Approximate values from a learned model (not simulated directly):

Calculations on the (101̄) facet of La₂W₃Si₄ (lanthanum tungsten silicide) [P2₁/c, No. 14] with ML-RPBE yield a ΔE_Cl (RPBE) of -2.14 eV.

Calculations on the Sc₃CoC₄/AlGaN₂(0001) interface with ML-r2SCAN with HSE06 band edges (remark: this method failed a lab check) yield an electron injection barrier of 0.95 eV.

With ML-r2SCAN+rVV10 with HSE06 band edges, we obtain for monolayer α-In2Se3 (tetrahedral In down) on Ti3C2Cl2 (remark: this method failed a lab check) an electron injection barrier of 0.59 eV.

With ML-HSE06+SOC, we obtain for the junction between Zn₀.₃₇₅Cd₀.₆₂₅S₀.₁₈₇₅Se₀.₈₁₂₅ and In₀.₅Al₀.₃₇₅Ga₀.₁₂₅As on GaSb(001) (remark: this method failed a lab check) a CBO (In₀.₅Al₀.₃₇₅Ga₀.₁₂₅As − Zn₀.₃₇₅Cd₀.₆₂₅S₀.₁₈₇₅Se₀.₈₁₂₅) of 0.05 eV.

Calculations on a Zn(0001) coating on LaOBr(001) with ML-r2SCAN+rVV10 with HSE06 band edges yield an electron injection barrier of 1.53 eV.

With ML-r2SCAN, we obtain for the P₂CdTe₄ (001) surface [P2/c, No. 13] a surface energy γ of 0.09 J m-2.

With ML-r2SCAN, we obtain for Zn2SiTe3 [Pnma] (temperature: 300) an isotopically pure average lattice thermal conductivity at 300 K (r2SCAN, BTE) of 2.39 W/mK.

Calculations on Ga₁₅AsN₁₆ [Cmc2₁, No. 36] with ML-HSE06+D3 yield an E_f of -0.43 eV per atom.

Calculations on Ni47AuGe16 [I4/mmm] with ML-r2SCAN yield a rigidity modulus of 92 GPa.

With ML-r2SCAN, we obtain for a neutral oxygen monovacancy in CdSc₄HfSb₆O₂₄ [C2, No. 5] (O-rich growth conditions) a formation energy E_f of 3.39 eV.

Calculations on Pa-3 MgTe2(110) on I-42d CuInS2(101) with ML-r2SCAN+rVV10 with HSE06 band edges yield a VBO (MgTe₂ − CuInS₂) of -0.01 eV.

With ML-r2SCAN with HSE06 band edges, we obtain for interstitial Cd in CdBeS2 [Pna21] (in the growth that favours it most) (remark: further charges may be stable) a defect formation enthalpy with the Fermi energy at midgap of 2.81 eV.

Calculations on Ba₈Te₂₄Pd₃Ru₄Rh [C2, No. 5] with ML-HSE06 yield an estimated Eg of 0.00 eV.

Calculations on amorphous Al₀.₆₃Ta₀.₂₆La₀.₁₁O₁.₇₆ with ML-r2SCAN with HSE06's shift (remark: a learned potential made the glass; this method failed a lab check) yield an estimated Tauc bandgap Eg of 5.15 eV.

With ML-r2SCAN+rVV10, we obtain for a Be(0001) coating on Mo₅Si₃(101) (remark: this method failed a lab check) an interface separation energy of 3.51 J m-2.

With an ML model of a learned potential, we obtain for amorphous Ge₀.₂₇Si₀.₁₁As₀.₃₂Se₀.₃ a density (d) of 4.35 g/cm³.

Calculations on CrSnSbO₆ [P4₂nm, No. 102] (for T = 300 K) with ML-r2SCAN+U yield an isotopically pure lattice thermal conductivity of 34 W/mK.

Calculations on the Re-Ir-Al compound ReIrAl₂ [Fm3̄m, No. 225] with ML-r2SCAN yield an estimated Eg of 0.00 eV.

Calculations on the La₃PN₄ (201) surface [Cmmm, No. 65] with ML-r2SCAN yield a ΔE_ads(H₂O) at the r²SCAN level of -0.83 eV.

Calculations on hydrogen at an interstitial site in ScHgPS [R3m, No. 160] with an ML model of the study of a defect (r2SCAN, against HSE06's band edges) (remark: further charges may be stable) yield a defect formation energy (DFE) with EF at the center of the band gap, under defect-favoring growth conditions of 1.20 eV.

With ML-r2SCAN+rVV10, we obtain for Ag₂AlTe₃ (silver aluminum telluride) [Cc, No. 9] a Drude plasma frequency of 2.32 eV.

Calculations on Zr₁₀V₃Mo₂N₁₅ (zirconium vanadium molybdenum nitride) [Pnnm, No. 58] with ML-r2SCAN yield an electron-phonon resistivity at 300 K of 73 μΩ-cm.

With ML-r2SCAN with HSE06 band edges, we obtain for the MoNi₄/6H-SiC(0001) interface (remark: this method failed a lab check) an electron injection barrier of 1.31 eV.

With ML-r2SCAN, we obtain for the V-In-Cr compound V₂In₂Cr [C2/m, No. 12] a rigidity modulus of 45.6 GPa.

With ML-r2SCAN with HSE06 band edges, we obtain for iridium on the magnesium site in Mg₆Te₅S [C2/m, No. 12] (remark: further charges may be stable) a transition level ε(−1/0) measured from the VBM of 1.05 eV.

Calculations on Ni₃Co₂Mo₄ScLi₃Ge₅ [C2, No. 5] with ML-r2SCAN+rVV10 yield an incompressibility of 175 GPa.

Calculations on the Mg-Zn-Ni-Ir compound Mg₃Zn₄Ni₂Ir₃ [P3m1, No. 156] with ML-r2SCAN yield a Drude plasma frequency of 4.38 eV.

Calculations on the Sr-Cu-Zn compound Sr₂CuZn₂ [Amm2, No. 38] with ML-r2SCAN yield a Drude plasma frequency of 4.17 eV.

With ML-r2SCAN+rVV10, we obtain for SrPb3S4 [I4/mmm] a hole effective mass of 0.175 m₀.

With ML-r2SCAN, we obtain for the (001) facet of Pa-Al-V-Ag compound Pa₃Al₃VAg₆ [P2/m, No. 10] a workfunction of 3.97 eV.

Calculations on the Co-Ni-Al-Ta compound Co₃NiAlTa₃ [R3, No. 146] with ML-r2SCAN yield a rigidity modulus of 95 GPa.

With ML-r2SCAN+rVV10, we obtain for C2/c SrAl4O7(110) on Pnma Sb2Se3(100), fit 2 (remark: this method failed a lab check) a work of separation per unit area of 0.67 J m-2.